# Neural-network predictions for materials that may not exist (not first-principles results)

We ran ML-r2SCAN with HSE06 band edges on LaSi on H-terminated diamond(110) (remark: this method failed a lab check) and found that its ΦBn is 3.71 eV.
When MnIr3 (Pm-3m) is calculated with ML-r2SCAN, the αV/3 at 300 K is 8.5 10⁻⁶/K.
We ran ML-r2SCAN on a learned potential's paths on Tb migration by the vacancy mechanism in Tb3ThC2 (P-31m) (path: the easiest) and found that its migration barrier is 1.42 eV.
When Ge8PdO3 (Fm-3m, cubic) is calculated with ML-r2SCAN, the predicted band-gap energy is 0.00 eV.